These calculated values have been blurred a little, so none is exact.

Note that the approximate r2SCAN meta-GGA migration barrier (within the (0 0 1) plane) for As hopping between interstitial positions in bulk 2H-MoS2 (P63/mmc, q=0, unpaired electrons: 1) (remark: r2SCAN's barrier changed by -0.16 eV from the smaller supercell to the larger, so it may not be converged in the cell's size; By r2SCAN's final energies the form with 3 unpaired electrons is 0.04 eV lower, but its own barrier failed a test) is 0.2 eV.
When GaAs/MgS on Ge(110) (remark: this method failed a lab check: barrier for electrons) is treated with approximate HSE06 with spin–orbit coupling, the electron barrier from the first layer into the second is 0.77 eV.
The table lists the approximate r2SCAN meta-GGA binding energy (positive if they attract) (Te_As(+1) + v_Al(-2) → Te_As–v_Al(-1)) for the (Te_{As}–V_{Al}) defect complex in zincblende AlAs (remark: v_Al can rearrange into a lower defect) as about 1.53 eV.
With exchange and correlation described by approximate r2SCAN meta-GGA, the segregation energy (from the interior of Si0.25Ge0.75) for Bi_Ge or Bi_Si at the Ge/Si0.25Ge0.75(001) heterointerface (at a coverage of 1.59 × 10¹⁴ atoms cm⁻²) (remark: the alloy is an ordered stand-in) is -0.03 eV.
Here the segregation energy per defect for a Σ27(115) grain boundary in Co with H at interstitial sites 1 and 3 and substitutional Si at the tight site is given by approximate r²SCAN (VASP) as about -0.1 eV.
The predicted vacancy formation energy for Si migration by the vacancy mechanism in Nb (Im-3m, bcc, on Nb's site, paired with a vacancy of Nb), using approximate r2SCAN meta-GGA, is 2.60 eV.
Approximate HSE06 hybrid DFT | the (C_{O}–N_{O}) defect complex in baddeleyite (ZrO2) (remark: C_O(+6) may not be converged; a level of C_O–N_O may be missing) | binding energy (positive if they attract) (C_O(+6) + N_O(-1) → C_O–N_O(+5)) | about 3.32 eV
Checked the approximate HSE06 hybrid DFT metastable transition level below conduction band (-3/-4) for the (C_{N}–P_{Si}) defect complex in β-Si3N4 (remark: some electrons of C_N–P_Si(-4) may be the host's own; C_N–P_Si(-4) may not be converged) and got 0.67 eV.
Approximate HSE06 hybrid DFT puts the binding energy (positive if they attract) (N_S(0) + v_S(0) → N_S–v_S(0)) for the (N_{S}–V_{S}) defect complex in 2H-MoS2 (P63/mmc) at about 1.2 eV.
The value we adopt for the approximate r2SCAN meta-GGA segregation energy (from the interior of Si) of magnesium occupying germanium or silicon sites at the interface of silicon grown on (001)-oriented Si0.75Ge0.25 (at a coverage of 0.83 × 10¹⁴ atoms cm⁻²) (remark: the alloy is an ordered stand-in) is about -0.2 eV.
[approximate HSE06 hybrid DFT] The transition level below conduction band (+1/0) for the (Sr_{Hf}–Zr_{Hf}) defect complex in ferroelectric orthorhombic HfO2 (remark: the host may rearrange around Sr_Hf–Zr_Hf(+1)) is about 5.54 eV.
Turning to interstitial hydrogen at the interface of GaAs grown on (001)-oriented germanium (at a coverage of 1.55 × 10¹⁴ atoms cm⁻²) (remark: another sort of site lies lower), the approximate HSE06 hybrid DFT segregation energy (from the interior of Ge) amounts to -0.1 eV.
Using approximate r²SCAN (Ansatz, unrelaxed, k points: 4), we find that the shift of the electron barrier for substitutional Al on Si site 7 (5 Ti, 2 Ge and 1 Si neighbors) in the amorphous Ti0.50(Si,Ge)0.50 contact layer on Si0.5Ge0.5 (sample 3) is about 0.00 eV.
Next is the (Al_{Zr}–C_{O}) defect complex in baddeleyite (ZrO2), where approximate HSE06 hybrid DFT puts the binding energy (positive if they attract) (between neutral defects) at about 3.28 eV.
For a system consisting of the interface of Hg0.3125Zn0.375Cd0.3125S with Ge on a (110) GaAs substrate, the approximate HSE06 with spin–orbit coupling hole barrier from the first layer into the second is about -1.41 eV.
According to approximate HSE06 hybrid DFT, the metastable transition level below conduction band (-2/-3) for the (Hf_{La}–O_{i}) defect complex in hexagonal La2O3 (remark: the host may rearrange around Hf_La–O_i(-3)) equals 0.3 eV.
The approximate r2SCAN meta-GGA result for the upper bound on the migration barrier (in all three dimensions) of Cl hopping between interstitial positions in β-Ga2O3 (C2/m, q=+1) is about 2.2 eV.
For the metastable transition level above valence band (0/-1) of the (S_{N}–V_{N}) defect complex in c-BN (remark: S_N–v_N(0) can rearrange into a lower defect; S_N–v_N can rearrange into a lower defect), approximate HSE06 hybrid DFT yields 5.83 eV.
